Rough figures, taken from calculations and perturbed at random

Crystal; Symmetry; System; Theory; Energy barrier for diffusion (excluding formation) (in all three dimensions) [eV]
C; Fd-3m; Co migration by the interstitial mechanism, diamond-cubic, charge 0, unpaired electrons: 1; approximate r2SCAN; 0.5